Estimated by a model fitted to DFT

We ran ML-predicted r2SCAN+rVV10 on P-3m1 Ag2BaS2(0001) on Pnma MoO3(100) and found that its work of separation is 0.39 J/m².

We ran ML-predicted r2SCAN+rVV10 on P6/mmm YGa2(0001) on Cmc21 Si2N2O(100) (remark: this method failed a lab check: work of separation) and found that its work of separation is 3.88 J/m².

We ran ML-predicted r2SCAN+rVV10 on P6/mmm YCo5(10-10) on Pm-3m NiAl(110) and found that its work of separation is 3.81 J/m².

We ran ML-predicted r2SCAN+rVV10 on P-3m1 TiSe2(0001) on I4/mmm Y2BiO2(101) and found that its work of separation is 1 J/m².